Estimates, from a fitted model

Columns: ML-estimated α_L [10⁻⁶/K]; ML-estimated compression modulus [GPa]; ML-estimated highest optical phonon frequency [cm^-1]; ML-estimated enthalpy of formation [eV/atom]; ML-estimated shear modulus [GPa]
Cs2Yb3Mn2B3O17 | 10.8, 54, 1323, -2.56, 25.5
VNi0.0088Os0.8712 [Fm-3m] | 7.4, 301, 237, -0.27, 129
CSeO | 26.2, 5.9, 2007, -0.38, 3.95
Al2FeS4 [Fd-3m] | 9.2, 85, 477, -1.14, 37.5
Hf3Be6Fe4O18 | 6.8, 191, 935, -2.77, 90
CaGeRh | 14.4, 75, 249, -0.77, 42.1
Os3Pd | 6.1, 327, 222, 0.07, 186
SnIn6Tl10 | 28.9, 37.1, 108, -0.01, 7.1
Li4ScF8 | 23.3, 56, 561, -3.50, 32.3
Ba5H6SO11 | 20.2, 48.3, 2613, -2.24, 16.7
CuSn4 | 19.5, 62, 158, -0.04, 20.0
Ba3Fe(BO3)3 [R-3] | 11.8, 90, 1277, -2.89, 39.9
Ni0.94Mg0.06O | 11.2, 192, 493, -1.34, 92
Ti0.8Nb0.2 | 9.3, 109, 266, -0.02, 27.3
CsErGeO4 | 10.2, 72, 833, -2.78, 34.6
Ba3N2 | 16.0, 36.7, 439, -0.67, 13.7